Surrogate-model predictions

surrogate r2SCAN predicts that vanadium interstitial migration in zinc telluride (F$\bar{4}$3m, No. 216) (zinc-blende, 2+ charge state) has a migration barrier of 1.28 eV.